Q: What does ML-DFT-r2SCAN give for Pt6CrSc [P4/mmm]?
A: The plasma frequency is 4.15 eV.

Q: What does ML-DFT-r2SCAN give for CuPt4Sr2Sb3 [P-4m2]?
A: The plasma frequency is 4.27 eV.